Surrogate-model predictions

Task: estimate the surrogate HSE06 hybrid DFT result for the Al_C–O_C center in 4H-SiC (remark: shallow levels aren't counted).
Answer: (+2/+1) thermodynamic transition level above the valence band edge 0.47 eV